TiMgNa₂S₄ (P2/m), (111) facet
functional: ML-r2SCAN meta-GGA
ionisation energy: 5.3 eV

MoBaON₂ (C222₁)
functional: ML-r2SCAN meta-GGA
electron band mass: 0.9 mₑ

Ti3NbNi5Sn12 (C2/c)
functional: ML-r2SCAN meta-GGA
remark: without LO-TO splitting
ω_max(Γ): 261 cm^-1

Fe₃Zn₁₀V₃Nb₁₈N₆ (P3̄m1)
functional: ML-r2SCAN meta-GGA
shear elastic modulus: 93 GPa

ThRb₂Br₆ (Fm3̄m), (110) facet, from the bulk band edges
functional: ML-r2SCAN+rVV10
ionisation energy: 7.4 eV

tungsten(VI) fluoride (Pnma)
functional: ML-r2SCAN+rVV10
estimated VBM–CBM gap: 5.4 eV

amorphous Ti61As14Zr13B12 oxide
functional: ML-r2SCAN+rVV10
remark: a learned potential made the glass
Young's modulus E: 101 GPa

Ni₂ZnO₃ (Immm), (103) facet, from the bulk band edges
functional: ML-HSE06 hybrid DFT
ionisation energy: 5.6 eV